monoclinic radium molybdenum oxide (RaMo3O10) (P2_1/c, #14)
functional: ML-HSE06
ε∞: 4.1

(11-3) monoclinic Y-W-Ag compound Y2W3Ag4 surface (P2_1/c, #14)
functional: ML-r²SCAN
workfunction: 3.8 eV

film of crystalline ScGaC2 on a-ZrO2
functional: ML-r²SCAN
remark: a learned potential made the glass; this method failed a lab check
effective work function (EWF): 3.7 eV

monoclinic Ba3Sb2P4 (P2_1, #4)
functional: ML-HSE06
ε∞: 9

tetragonal Ta2Zr2AsTe (P4/nmm, #129)
functional: ML-r²SCAN
formation energy from the elements: -0.7 eV per atom

tetragonal Zn2GeSiP4 (I-4, #82), N_Ge
functional: ML-HSE06
remark: further charges may be stable
(0/+) donor level above the valence band: 0.8 eV

monoclinic strontium praseodymium oxide (Sr3Pr4O9) (C2/m, #12)
functional: ML-r²SCAN
r2SCAN high-frequency relative permittivity: 4.0

triclinic MnH2Se2O8 (P-1, #2)
functional: ML-r²SCAN+U and HSE06
static dielectric constant ε0: 6.0

Fm-3m ScS(100) on P4/nmm BiOF(001)
functional: ML-r²SCAN+rVV10 with HSE06 band edges
remark: this method failed a lab check
n-SBH: -0.1 eV

InP/In0.5625Al0.3125Ga0.125P heterojunction on a (001) InP substrate
functional: ML-HSE06 + spin-orbit coupling
remark: this method failed a lab check
CBO (second layer − the first layer): 0.4 eV

(111) cubic Hf-Ni-Rh compound HfNi4Rh surface (F-43m, #216)
functional: ML-r²SCAN
surface energy per unit area: 2.4 J/m^2

Al0.1875Ga0.8125N/In0.1875Ga0.8125N on Al0.75Ga0.25N(10−10)
functional: ML-HSE06 + spin-orbit coupling
remark: this method failed a lab check
VBO (first layer − the second layer): -0.4 eV

triclinic AuRu3Ga3NO12 (P-1, #2), temperature: 300
functional: ML-r²SCAN
isotope-pure κph at T = 300 K, averaged over directions (BTE, r2SCAN): 7 W/(m K)

Sb2Se3(100)/RbF(100)
functional: ML-r²SCAN+rVV10 with HSE06 band edges
VBO (film − the substrate): 2.5 eV

Au(001) on MgF2(101) (rutile structure)
functional: ML-r²SCAN+rVV10 with HSE06 band edges
n-SBH: 3.8 eV

Zn3Ti2O7 (Cmc21)
functional: ML-r²SCAN+rVV10
formation energy from the elements: -2.5 eV per atom

monoclinic barium bismuth americium oxide (Ba2BiAmO6) (C2/m, #12)
functional: ML-r²SCAN
hole effective mass mh*: 1.6 m₀

Ba2Y3In5 (Ibam)
functional: ML-r²SCAN
plasma frequency ωp: 1.8 eV

monoclinic strontium indium selenide (SrIn2Se4) (Cc, #9), N_Se, in the growth that favours it most
functional: ML-r²SCAN+rVV10 with HSE06 band edges
remark: further charges may be stable
formation energy ΔEf with the Fermi level at the center of the bandgap: 2.8 eV

HgBe7Te8 (P1)
functional: ML-r²SCAN
average electron effective mass: 0.5 m₀

Ru host with Al solute at T = 450 K
functional: ML-r²SCAN
grain-boundary segregation free energy ΔG_seg: -0.4 eV

KPrH4 (P-3c1)
functional: ML-r²SCAN
hole effective mass mh*: 0.8 m₀

CuSe2(010)/Bi2Te2Se(0001) contact
functional: ML-r²SCAN+rVV10 with HSE06 band edges
remark: this method failed a lab check
n-SBH: -0.2 eV

tetragonal CaSr2BN3 (P4/mmm, #123), Ge_B
functional: ML-r²SCAN with HSE06 band edges
remark: further charges may be stable
(−/0) acceptor level above the valence band: 0.4 eV